Estimates from a network trained on simulations for real and hypothetical materials:

Calculations on amorphous Al65Si13Sc11Li11 oxide with ML-r2SCAN (remark: a learned potential made the glass) yield a static dielectric constant of 8.6.